ML estimates for materials that may not exist (not calculations):

ML-r²SCAN+rVV10 run on rhombohedral Pt2Te3(0001) on a rhombohedral Sr3P2O8(0001) substrate (remark: this method failed a lab check) finished: W_sep = 0.33 J/m2
ML-r²SCAN run on (211) Er3TlC surface (No. 221) finished: r²SCAN adsorption energy of S = -3.76 eV
ML-r²SCAN+rVV10 with HSE06 band edges run on AcCl3 (P63/m), Mn on Ac's site, in the growth that favours it most (remark: further charges may be stable) finished: formation energy for E_F in the middle of the band gap = 0.89 eV
ML-RPBE run on (100) Zn2S2In7 surface (No. 227) finished: RPBE ΔE_ads(*Cl) = -0.73 eV
ML-HSE06 + spin-orbit coupling run on Al0.8125Ga0.1875Sb/In0.8125Ga0.1875As on GaSb(001) (remark: this method failed a lab check) finished: barrier height for holes going from Al0.8125Ga0.1875Sb to In0.8125Ga0.1875As = 0.20 eV
ML-r²SCAN run on F in the Ni matrix (T = 400 K) finished: ΔG_seg (bulk → GB) = -1.49 eV
ML-r²SCAN+rVV10 run on NaLi2TbCl6 (No. 146) (remark: 4f levels left out) finished: predicted band gap E_g = 5.73 eV
ML-r²SCAN and r²SCAN+rVV10 run on V2ZnWO2F14 (No. 12) finished: ε(0) = 5.71
ML-r²SCAN with HSE06 band edges run on TaV2 on AlGaSb2(001) (remark: this method failed a lab check) finished: n-type barrier height = 0.55 eV
ML-RPBE run on (101) ScMo5C6 surface (No. 12) finished: E_ads of OH (RPBE) = -0.42 eV
ML-RPBE run on VGa20Sn2B6 (Fm-3m), (221) surface finished: RPBE ΔE_ads(*H) = -0.07 eV
ML-r²SCAN+rVV10 run on CsVH2Cl8 (No. 12) finished: m_h* = 2.53 mₑ